ML estimates for materials that may not exist (not simulated directly)

Crystal & Space group & System & Method & E$_{form}$ [eV] \\
\hline
Ta$_{3}$SiS$_{6}$ & Pnma, no. 62 & neutral S vacancy (V$_\text{S}$), S-rich & ML-r2SCAN+rVV10 & 3.30 \\
CsSbSe$_{3}$ & P2$_{1}$, no. 4 & neutral Se vacancy (V$_\text{Se}$), Se-rich & ML-r2SCAN meta-GGA & 0.76 \\
KPd$_{5}$Al$_{2}$ & I4/mmm, no. 139 & neutral Al vacancy (V$_\text{Al}$), Al-rich & ML-r2SCAN meta-GGA & 2.95 \\
Pb(SeO$_{3}$)$_{2}$ & P2$_{1}$/c, no. 14 & neutral O vacancy (V$_\text{O}$), O-rich & ML-r2SCAN meta-GGA & 1.57 \\
Hf$_{36}$N$_{19}$ & P-6m2, no. 187 & neutral N vacancy (V$_\text{N}$), N-rich & ML-r2SCAN meta-GGA & 3.12 \\
Li$_{2}$Y$_{2}$Ge$_{3}$ & Cmcm, no. 63 & neutral Ge vacancy (V$_\text{Ge}$), Ge-rich & ML-r2SCAN meta-GGA & 1.87 \\
LiTi$_{4}$N$_{4}$ & I4/mmm, no. 139 & neutral N vacancy (V$_\text{N}$), N-rich & ML-r2SCAN meta-GGA & 3.55 \\
TiZr$_{6}$N$_{8}$ & Fm-3m, no. 225 & neutral N vacancy (V$_\text{N}$), N-rich & ML-r2SCAN meta-GGA & 3.49 \\